{"formula": "Ba8Ti7MnO20", "sg": "P2/m", "xc": "ML-HSE06", "predicted least direct gap [eV]": 0.93}
{"formula": "H1 Nd1 O5 S1", "sg": "No. 14", "xc": "ML-r2SCAN", "remark": "4f levels left out", "predicted least direct gap [eV]": 6.21}
{"formula": "Ba2 Ca1 Ga2 P4", "sg": "No. 12", "xc": "ML-HSE06", "predicted least direct gap [eV]": 0.81}
{"formula": "ordered GeTe0.25S0.75", "sg": "No. 31", "xc": "ML-HSE06", "predicted least direct gap [eV]": 1.17}
{"formula": "I1 N2 Nd3 Se1", "sg": "No. 62", "xc": "ML-HSE06", "remark": "4f levels left out", "predicted least direct gap [eV]": 2.13}
{"formula": "O11 Rb2 Ta4", "sg": "No. 12", "xc": "ML-r²SCANh", "predicted least direct gap [eV]": 4.89}
{"formula": "O36 Pt9 Ti7 V2", "sg": "No. 166", "xc": "ML-HSE06", "predicted least direct gap [eV]": 2.29}
{"formula": "Ba1 Bi1 Cr1 O4", "sg": "No. 11", "xc": "ML-HSE06", "predicted least direct gap [eV]": 3.33}
{"formula": "K9 N9 O3 Sr1 Zr5", "sg": "No. 4", "xc": "ML-r²SCANh", "predicted least direct gap [eV]": 2.56}
{"formula": "Li2 Mg1 N2 Zn1", "sg": "No. 122", "xc": "ML-r2SCAN", "predicted least direct gap [eV]": 1.93}
{"formula": "Ba1 O21 P6 Ta2", "sg": "No. 12", "xc": "ML-HSE06", "predicted least direct gap [eV]": 5.01}
{"formula": "B2 F2 In15 P15 Te62", "sg": "No. 1", "xc": "ML-HSE06", "predicted least direct gap [eV]": 1.26}
{"formula": "RbFrSnF6", "sg": "P312", "xc": "ML-r2SCAN", "predicted least direct gap [eV]": 6.23}
{"formula": "Ba3MgZn2Se6", "sg": "C2", "xc": "ML-HSE06", "predicted least direct gap [eV]": 2.76}
{"formula": "Ac1 Ce1 K2 S4", "sg": "No. 2", "xc": "ML-r²SCAN+rVV10", "predicted least direct gap [eV]": 0.95}
{"formula": "O7 Sn2 Sr3", "sg": "No. 36", "xc": "ML-r²SCAN0", "predicted least direct gap [eV]": 5.40}